Output of a DFT surrogate for real and hypothetical materials (not first-principles results).

We ran ML-r2SCAN+rVV10 on the (10-11) surface of AgLaTe2 (P63/mmc) and found that its surface energy is 0.5 J/m2. When the TiC(001) (rock salt structure)–Ir(001) interface is calculated with ML-r2SCAN+rVV10 (remark: this method failed a lab check), the work of separation is 4.1 J/m². When a neutral vacant tellurium site in VNi2Te4 (Fd-3m) (μ_Te at the Te-rich limit) is calculated with ML-DFT (r2SCAN), the formation energy is 2.2 eV. We ran ML-DFT (r2SCAN) on a neutral H vacancy in SnNb3H6 (P63) (H-rich) and found that its formation energy is 0.4 eV. We ran ML-DFT (r2SCAN) on the (010) surface of Sr3Au2In4 (C2/m) and found that its work function is 3.4 eV. When FeF5 (I41md) is calculated with ML-r2SCAN+U, the shear modulus is 14 GPa. We ran ML-r2SCAN+U on VZn3Ni6O22 (Pmn21) (remark: without LO-TO splitting) and found that its highest zone-center phonon is 977 cm-1. We ran an ML model of the study of adsorption in HSE06 (starting from r2SCAN's structures) on the (101) surface of TiFeIn5 (P4/mmm) and found that its adsorption energy of N by HSE06 is -0.7 eV.